Estimated by a model fitted to DFT

surrogate HSE predicts that a Si-on-N antisite defect next to the vanadium interstitial in beta-Si<sub>3</sub>N<sub>4</sub> (remark: shallow levels aren't counted) has a transition level above valence band (+3/+2) of 1.2 eV.

estimated HSE06 gives Cu substituting for Ga and Sn occupying one Ga site on neighbouring sites in wurtzite GaN [P63mc] (remark: shallow levels aren't counted) a transition level below conduction band (+1/0) of 2.91 eV.

ML-estimated HSE06 predicts that the Ta-on-Si substitution next to a vacancy on the Zr sublattice in ZrSiO4 [I41/amd] has a binding energy (positive if they attract) (Ta_Si(+1) + v_Zr(0) → Ta_Si–v_Zr(+1)) of 1.19 eV.

surrogate HSE06 gives a nearest-neighbor pair of a Mn interstitial and Ca at an In site in bixbyite In2O3 (remark: shallow levels aren't counted) a ε(+2/+1) − E_V of 1.78 eV.

estimated HSE06 gives Ge on Si's site next to interstitial Fe in 3C-SiC an association energy for Ge_Si(0) + Fe_i(0) → Ge_Si–Fe_i(0) of -0.05 eV.

estimated HSE06 predicts that Sc on In's site next to interstitial As in In0.5Ga0.5As, with In and Ga in alternate (001) planes (the real alloy is mostly random) has a neutral-state association energy of 0.4 eV.

ML-estimated HSE06 gives a nearest-neighbor pair of magnesium on the hafnium site and cadmium in place of one hafnium atom in polar orthorhombic HfO2 [Pca21] (remark: shallow levels aren't counted) a -2/-4 level relative to the VBM of 1.86 eV.

ML-HSE06 gives substitutional Al on the Zn sublattice next to Hf on the In site in crystalline InGaZnO4, with Ga and Zn ordered in rows a Fermi-level-dependent binding energy at the valence band's top of -0.19 eV.

ML-HSE06 gives lithium replacing a titanium atom beside carbon replacing a strontium atom in antiferrodistortive SrTiO3 an energy gain upon C_Sr(+2) + Li_Ti(-1) → C_Sr–Li_Ti(+1) of 0.89 eV.

ML-estimated HSE06 predicts that a single Br atom replacing Si in the first coordination shell of the Si_i defect in silicon has a binding energy (positive if they attract) (Br_Si(0) + Si_i(0) → Br_Si–Si_i(0)) of 3.11 eV.

estimated HSE06 gives O-site As with an adjacent O vacancy with charge +1 in anatase TiO2 a migration barrier of 2.26 eV.

ML-r2SCAN predicts that interstitial hafnium diffusion in BAs [F-43m] (zinc-blende, charge +1) has a hopping barrier for long-range diffusion of 2.98 eV.

ML-predicted HSE06 predicts that a complex of a selenium atom occupying an oxygen site and a W_Zr substitution in monoclinic ZrO2 has a binding energy of the complex formed via Se_O(0) + W_Zr(0) → Se_O–W_Zr(0) of 0.49 eV.

surrogate HSE06 predicts that the Li_Ga-Cl_i pair in monoclinic Ga2O3 (remark: shallow levels aren't counted) has a transition level above valence band (0/-1) of 1.48 eV.

estimated HSE06 gives a Ca_Al substitution next to an O atom at an interstitial site in α-Al2O3 (remark: shallow levels aren't counted) an energy of the +2/+1 transition above the valence band top of 0.36 eV.

surrogate HSE06 predicts that the Ge-on-In substitution paired with the In monovacancy at nearest-neighbour distance in zinc-blende InP [F-43m] (remark: shallow levels aren't counted) has a transition level for -1/-2 relative to the VBM of 0.75 eV.

ML-r2SCAN predicts that interstitial Sn diffusion in YOF [R-3m] (rhombohedral, charge 0) has a hopping barrier for long-range diffusion of 1.36 eV.

ML-predicted HSE06 predicts that an interstitial N atom next to the Ni interstitial in hexagonal La2O3 has a binding energy associated with N_i(+1) + Ni_i(+1) → N_i–Ni_i(+2) of 0.38 eV.

surrogate HSE06 gives the S_P-Zr_Ga complex in cubic GaP (remark: shallow levels aren't counted) a depth of the +1/0 level below the CBM of 0.67 eV.

estimated HSE06 gives aluminum replacing a gallium atom paired with zinc replacing a gallium atom in zinc-blende GaSb [F-43m] a binding energy with the Fermi level at the valence band's top of -0.02 eV.

ML-HSE06 predicts that a N_i interstitial beside As at a Te site in cubic CdTe (remark: shallow levels aren't counted) has an energy of the +2/+1 transition above the valence band top of 0 eV.

surrogate HSE06 predicts that the Be_Zr substitutional defect directly beside substitutional C on the Zr site in HfZrO4 [Pc] (an ordered alloy) (remark: shallow levels aren't counted) has an energy of the -2/-4 transition above the valence band top of 4.58 eV.

ML-predicted HSE06 predicts that the Al_C-Ni_i pair in diamond (C) has a pair binding energy for a Fermi level at mid-gap of 1.52 eV.

surrogate HSE06 predicts that a nearest-neighbor pair of a S_i interstitial and a Be interstitial in molybdenite (MoS2) [P63/mmc] (remark: shallow levels aren't counted) has a location of ε(+2/0) above the valence band edge of 0.42 eV.

estimated HSE06 gives interstitial Li paired with an extra, interstitial O atom in diamond-cubic Ge [Fd-3m] a binding energy (positive if they attract) (between neutral defects) of 0.38 eV.

estimated HSE06 predicts that a nearest-neighbor pair of Ge replacing a Si atom and an As_Si substitution in SiGe, ordered as zinc blende (the real alloy is random) has a binding energy of the pair in charge state +1 of -0.01 eV.

ML-HSE06 predicts that one N atom in place of a host O atom next to Nb occupying one Zn site in wurtzite ZnO has a charge-conserving binding energy for N_O(-1) + Nb_Zn(+3) → N_O–Nb_Zn(+2) of 2.29 eV.

ML-estimated HSE06 predicts that P substituting for Ge as a nearest neighbour of one K atom in an interstitial position in hexagonal GeO2 (remark: shallow levels aren't counted) has a +2/0 charge-state transition energy above the VBM of 3.67 eV.

estimated HSE06 predicts that the 1NN complex of the C-on-N substitution with Sb substituting for Al in wurtzite AlN (remark: shallow levels aren't counted) has a +1/-1 level relative to the VBM of 4.37 eV.

ML-predicted r2SCAN gives I_Co–V_Co pair in fluorite-type CoSi2 a migration enthalpy of 2.9 eV.

ML-HSE06 predicts that a single F interstitial immediately neighbouring the Be interstitial in α-quartz SiO2 has a binding energy for Be_i(0) + F_i(-1) → Be_i–F_i(-1) of 0.5 eV.